Surrogate-model predictions

| Compound | Space group | Case | Method | Migration barrier [eV] |
|---|---|---|---|---|
| monoclinic zirconia | - | diffusion of interstitial aluminum, singly positive | ML-r²SCAN | 2.56 |
| LiTaO3 | R3c | Fe migration by the interstitial mechanism, rhombohedral, charge 0 | ML-predicted r²SCAN | 0.74 |
| HfZrO4 | Pc | Cr migration by the interstitial mechanism, ordered ferroelectric, charge 0 | ML-estimated HSE06 | 1.71 |
| WC-type tantalum nitride | - | vacancy-assisted diffusion of substitutional molybdenum on nitrogen sites | surrogate r²SCAN | 4.85 |
| HfSiO4 | I41/amd | I migration by the interstitial mechanism, zircon-type, charge +3 | ML-r²SCAN | 1.35 |
| hexagonal lanthanum oxide | - | diffusion of interstitial palladium, doubly positive | estimated r²SCAN | 1.11 |
| MgO | Fm-3m | Re migration by the vacancy mechanism, rock-salt, on Mg's site, paired with a vacancy of Mg, charge -2 | ML-estimated r²SCAN | 2.88 |
| 4H-silicon carbide | - | diffusion of interstitial tungsten, net charge +4 | ML-estimated r²SCAN | 2.42 |
| SiO2 | P3221 | C migration by the interstitial mechanism, α-quartz, charge -2 | estimated r²SCAN | 2.06 |
| GeO2 | P42/mnm | Pd migration by the interstitial mechanism, rutile, charge 0 | estimated r²SCAN | 0.39 |
| AlAs | F-43m | Se migration by the vacancy mechanism, zinc-blende, on As's site, paired with a vacancy of As, charge 0 | ML-predicted r²SCAN | 2.66 |
| polar orthorhombic hafnium oxide | - | diffusion of interstitial indium, singly positive | estimated r²SCAN | 1.63 |
| ZnTe | F-43m | B migration by the interstitial mechanism, zinc-blende, charge 0 | estimated HSE06 | 0.84 |
| wurtzite gallium nitride | - | vacancy-assisted diffusion of substitutional oxygen on nitrogen sites, net charge 0 | ML-estimated r²SCAN | 4.1 |
| zincblende zinc sulfide | - | diffusion of interstitial tungsten, net charge 0 | estimated r²SCAN | 1.16 |
| Al2O3 | C2/m | Co migration by the interstitial mechanism, θ-phase, charge +3 | ML-estimated HSE06 | 1.37 |
| rutile titanium dioxide | - | diffusion of interstitial fluorine, singly negative | ML-predicted r²SCAN | 0.57 |
| garnet YAG | - | diffusion of interstitial antimony, singly positive | ML-estimated r²SCAN | 0.85 |
| fcc copper | - | vacancy-assisted diffusion of substitutional hydrogen on copper sites | ML-estimated r²SCAN | 0.53 |
| zincblende gallium arsenide | - | vacancy-assisted diffusion of substitutional sulfur on arsenic sites, net charge 0 | surrogate r²SCAN | 2.55 |
| rutile tin dioxide | - | diffusion of interstitial hafnium, doubly positive | ML-HSE06 | 1.86 |
| zincblende boron nitride | - | diffusion of interstitial ruthenium, singly positive | ML-predicted r²SCAN | 1.57 |
| zincblende boron arsenide | - | vacancy-assisted diffusion of substitutional beryllium on boron sites, net charge 0 | ML-estimated HSE06 | 3.61 |
| zincblende zinc selenide | - | vacancy-assisted diffusion of substitutional scandium on zinc sites, singly negative | surrogate HSE06 | 1.47 |
| hcp ruthenium | - | vacancy-assisted diffusion of substitutional chromium on ruthenium sites | ML-r²SCAN | 2.17 |
| Ge | Fd-3m | Ga migration by the vacancy mechanism, diamond-cubic, on Ge's site, paired with a vacancy of Ge, charge 0 | surrogate r²SCAN | 1 |
| In2O3 | Ia-3 | Cr migration by the interstitial mechanism, bixbyite, charge +1 | ML-r²SCAN | 0.74 |
| ordered zincblende SiGe | - | diffusion of interstitial tantalum, triply positive | ML-estimated r²SCAN | 1.79 |
| fluorite-type cobalt disilicide | - | vacancy-assisted diffusion of substitutional indium on silicon sites | surrogate r²SCAN | 2.46 |
| fluorite-type calcium fluoride | - | diffusion of interstitial indium, triply positive | surrogate r²SCAN | 2.39 |
| YOF | R-3m | Sb migration by the interstitial mechanism, rhombohedral, charge +1 | estimated HSE06 | 1.48 |
| zircon-type ZrSiO4 | - | diffusion of interstitial cadmium, net charge 0 | ML-estimated HSE06 | 0.29 |